Approximate values: calculated results with some random noise added.

The table lists the approximate PBE0 donor level (+1/0) above Ev for a nitrogen–copper defect pair (N_O–Cu_i) in α-quartz SiO2 (P3_221) as 3.38 eV.
Next is a phosphorus–hydrogen defect pair (P_Ge–H_i) in Ge (remark: at or just beyond a band edge in HSE06), where approximate HSE06 puts the transition level (+2/0) above Ev at about 0.17 eV.
The approximate r²SCAN prediction for the transition level (+1/−1) above Ev of a phosphorus–vacancy defect pair (P_Si–V_O) in hafnon (HfSiO4) is about 4.96 eV.
Evaluating the donor level (+1/0) above Ev for a fluorine–lutetium defect pair (F_O–Lu_Hf) in baddeleyite-type HfO2 with approximate PBE0 gives about 0.22 eV.
Turning to Al on Y's site next to interstitial H in cubic Y2O3 (Ia-3), the approximate PBE0 transition level (+1/−1) above Ev amounts to 4.2 eV.
We consider an arsenic–phosphorus defect pair (As_Si–P_Ge) in zincblende SiGe (ordered alloy) (remark: As_Si–P_Ge can rearrange into a lower defect), for which the approximate HSE06 donor level (+1/0) above Ev is about 0.22 eV.
The table lists the approximate r²SCAN triple acceptor level (−2/−3) above Ev for the aluminum vacancy in AlN (remark: v_Al can rearrange into a lower defect) as about 2.1 eV.
Within the approximate PBE0 approximation, the double donor level (+2/+1) above Ev for a hafnium–sulfur defect pair (Hf_Si–S_O) in α-quartz SiO2 (remark: the host may rearrange around Hf_Si–S_O(+2)) takes the value about 1.50 eV.
This section concerns tantalum on the hafnium site in HfZrO4 (Pc, ordered alloy), whose donor level (+1/0) above Ev in approximate PBE0 is about 5.26 eV.
The approximate r²SCAN triple donor level (+3/+2) above Ev for a nitrogen–sulfur defect pair (N_C–S_C) in 4H-SiC is about 1.7 eV.
According to approximate r²SCAN, the transition level (+1/−1) above Ev for oxygen on the nitrogen site in BN (F-43m) equals about 5.25 eV.
The double donor level (+2/+1) above Ev that approximate HSE06 assigns to a gallium–selenium defect pair (Ga_As–Se_As) in GaAs (remark: at or just beyond a band edge in HSE06) is about 0.14 eV.
Method: approximate HSE06; property: transition level (+2/0) above Ev; structure: a fluorine–fluorine defect pair (F_O–F_O) in alpha-quartz SiO2; value: 3.11 eV.
Entry for Hf on Al's site next to a vacancy of N in wurtzite AlN (P63mc) (remark: Hf_Al–v_N(+4) may not be converged; at or just beyond a band edge in HSE06): approximate PBE0 transition level (+4/+3) above Ev = 0.22 eV.
Property: acceptor level (0/−1) above Ev; system: the zinc vacancy in ZnSe; approximate HSE06 value: about 0.66 eV.
Entry for Al on Y's site next to N on O's site in cubic Y2O3 (Ia-3): approximate HSE06 triple donor level (+3/+2) above Ev = about 1.7 eV.
Note that the approximate r²SCAN donor level (+1/0) above Ev for an oxygen–hydrogen defect pair (O_F–H_i) in CaF2 (Fm-3m) is 1.25 eV.
In this work, the acceptor level (0/−1) above Ev for an aluminum–beryllium defect pair (Al_B–Be_B) in h-BN (P6_3/mmc) at the approximate HSE06 level is 1.57 eV.
